Surrogate-model predictions for materials that may not exist:

[ML-DFT-r2SCAN] Al4Ga2Se12Zn3 [Cmcm]: Poisson ratio = 0.269